Estimates from a network trained on simulations for materials that may not exist:

Task: estimate the ML-r²SCAN result for amorphous SiO2/HfO2 with an oxide layer of 75% Sn and 25% V (remark: a learned potential made the glass; this method failed a lab check; the HfO2 is largely crystalline).
Answer: gate threshold voltage shift -0.080 V

Task: estimate the ML-r²SCAN+rVV10 with HSE06 band edges result for a PdHg (111) [P4/mmm] contact to CaTa4O11 (10-12) [P6322] (remark: this method failed a lab check).
Answer: n-SBH 1.89 eV

Q: What does ML-r²SCAN give for YVCo3 (space group Fm-3m)?
A: The predicted band gap E_g is 0.00 eV.

Task: estimate the ML-HSE06 result for ZnHfTeO6 (space group No. 163).
Answer: predicted band gap E_g 4.23 eV